These notes report only estimates from a machine-learned model of what the named methods would give, not calculations or measurements. Some random noise has been added.

With estimated DFT (r2SCAN), the best-site segregation energy (interface minus semiconductor interior) for a single Na interstitial at the boundary between Ge(001) and a film of LaIr2 (remark: an idealized interface) is -1.4 eV.
At the estimated DFT (r2SCAN) level, the interfacial segregation energy (energy at the preferred interface site, taking the semiconductor interior as zero) for Al at a site normally held by Si at the interface of YZn3 on Si(110) (remark: an idealized interface) is -0.45 eV.
The predicted energy of segregation (dopant at the optimal interface site minus dopant in the semiconductor) for the Ga_Si substitutional defect sitting between the HfO1.22N0.52 film and the SiGe(001) surface (remark: an idealized interface; a learned potential made the glass), using estimated DFT (r2SCAN), is -0.10 eV.
The predicted segregation energy per dopant atom for a substitutional N atom at the buried interface of Cd (hcp)-covered Si(001) (remark: an idealized interface), using estimated DFT (r2SCAN), is -1.83 eV.
